Surrogate-model predictions

zinc-blende ZnSe, Se_Zn-Cu_i pair by estimated HSE06 -> reaction energy gain for Se_Zn(0) + Cu_i(+1) → Se_Zn–Cu_i(+1) 0.41 eV
zincite (ZnO), complex of substitutional Ni on the Zn sublattice and a missing O atom by estimated HSE06 -> binding energy (positive if they attract) (between neutral defects) 0.1 eV
hexagonal La2O3 in P-3m1, nearest-neighbor pair of Se replacing an O atom and As replacing a La atom by surrogate HSE06 (remark: shallow levels aren't counted) -> +8/+6 level, VBM-referenced 0.41 eV
quartz-type GeO2, interstitial Sb atoms, q = +5 by surrogate r2SCAN -> activation energy for migration 1.76 eV
Cu2O in Pn-3m, migration of interstitial germanium, cuprite, charge +4 by ML-estimated r2SCAN -> migration energy 0.93 eV
zinc-blende GaAs, Zr at a Ga site next to a vacancy on the Ga site by ML-estimated HSE06 (remark: shallow levels aren't counted) -> ε(-1/-2) above the valence band maximum 0.45 eV
zinc-blende ZnS in F-43m, O_S-V_S complex by ML-HSE06 -> binding energy with the Fermi level at mid-gap 0.3 eV
zinc-blende GaSb in F-43m, Ga on Sb's site next to interstitial Cr by ML-HSE06 -> E_B (neutral) 1.68 eV